# Output of a DFT surrogate for possibly hypothetical materials (not simulated directly)

We ran ML-r²SCAN+rVV10 on amorphous Sb7S44Te49 (remark: a learned potential made the glass) and found that its elastic modulus is 17.5 GPa.
When glassy B₂O₃-Sc₂O₃ (molar ratio 81:19) is calculated with ML-r²SCAN+rVV10 (remark: a learned potential made the glass), the elastic modulus is 53 GPa.
We ran ML-r²SCAN+rVV10 on glassy SnO₂–Ga₂O₃–GeO₂ (80.7 mol% SnO₂, 13.6 mol% Ga₂O₃, 5.7 mol% GeO₂) (remark: a learned potential made the glass) and found that its elastic modulus is 128 GPa.
We ran ML-r²SCAN+rVV10 on glassy Si₀.₈H₀.₂ (1.769 g/cm3) (remark: a learned potential made the glass) and found that its elastic modulus is 60 GPa.
We ran ML-r²SCAN+rVV10 on glassy In₂O₃-Ga₂O₃-SnO₂ (molar ratio 43.4:20.5:36.1) (remark: a learned potential made the glass) and found that its elastic modulus is 115 GPa.
We ran ML-r²SCAN+rVV10 on glassy Zr₁₄Si₈₆ (at.%, 2.503 g/cm3) (remark: a learned potential made the glass) and found that its elastic modulus is 124 GPa.
We ran ML-r²SCAN+rVV10 on glassy SiO₂–ZrO₂–B₂O₃ (62.8 mol% SiO₂, 32.5 mol% ZrO₂, 4.7 mol% B₂O₃) (remark: a learned potential made the glass) and found that its elastic modulus is 69 GPa.
When glassy As₅Te₉₅ (at.%) is calculated with ML-r²SCAN+rVV10 (remark: a learned potential made the glass), the elastic modulus is 18.9 GPa.
When amorphous B52Si37Al11 oxide is calculated with ML-r²SCAN+rVV10 (remark: a learned potential made the glass), the elastic modulus is 41.8 GPa.
We ran ML-r²SCAN+rVV10 on glassy Hf₀.₆₁Ba₀.₃₅B₀.₀₄O₁.₂₉N₀.₂₃ (remark: a learned potential made the glass) and found that its elastic modulus is 80 GPa.
We ran ML-r²SCAN+rVV10 on glassy Ta₂O₅–Al₂O₃–La₂O₃ (61 mol% Ta₂O₅, 22 mol% Al₂O₃, 17 mol% La₂O₃) (remark: a learned potential made the glass) and found that its elastic modulus is 94 GPa.
When amorphous Zn84Te9Zr7 oxide is calculated with ML-r²SCAN+rVV10 (remark: a learned potential made the glass), the elastic modulus is 87 GPa.